Estimates, from a fitted model

For each compound: ML-estimated thermal conductivity [W/(m K)]; ML-estimated volume per atom [Å³ per atom]; ML-estimated highest zone-centre phonon frequency [cm⁻¹]; ML-estimated Debye temperature [K]
BaP2FeNi: 14, 18.61, 360, 352
CuMn2O5: 5.2, 10.02, 716, 516
Sr(HO)2 [P-3m1, trigonal]: 8, 12.00, 3948, 335
LaSbTe2S: 0.80, 30.0, 242, 189
K2Cd(TiO3)2: 2.1, 14.49, 792, 398
KNaI2 [I4/mcm]: 1.1, 38.8, 139, 141
AgMgO [P4/nmm]: 14, 12.99, 499, 380
Ag3FeP7: 1.9, 17.11, 480, 368
LiY0.93Lu0.07F4 [I41/a, tetragonal]: 5.2, 11.95, 468, 421
Na6ZnIn2GeAs6: 1.2, 24.6, 270, 242
Lu3Sb5O12: 2.2, 15.81, 738, 291
Bi6Pt2S13: 1.5, 23.4, 322, 196
Rb3Bi2I6Br3: 0.23, 42.4, 169, 117
ZnH2 (zinc dihydride): 5.0, 11.14, 1785, 326
Cr4S8SbTl: 1.3, 19.46, 404, 289
AlTaS4: 2.6, 21.1, 485, 268
Ho2PCrO7: 2.9, 11.65, 1039, 488
Ca3Si2P4: 3.9, 22.1, 498, 421
SrHf2CuO6: 2.7, 12.31, 786, 431
Zr1.07Ti0.05Sb0.9Ir0.98: 6.5, 20.3, 233, 290
SbHg3NO4: 1.2, 17.44, 1018, 165
Sb4Ce3: 1.2, 29.9, 177, 211
Yb3Al5Ge3Pb3O21: 2.4, 14.03, 961, 373
Ge5Pb2Se6S6: 0.8, 25.2, 402, 194
Tl3TaTe3.97Se0.03: 0.36, 34.3, 202, 99.7
Ba2GdSbS6: 0.78, 26.3, 376, 242
ErKSb2: 12, 31.3, 183, 186
Nb0.1Ta1.9PdS6: 13, 19.32, 435, 240
RbBiTe2: 0.68, 38.0, 126, 157
Sr2Mg0.5Ni0.5WO6: 2.4, 12.27, 876, 431
Na2HfS3 [C2/m]: 2.1, 20.9, 319, 288
Nd3Au5O12: 3.7, 13.68, 634, 308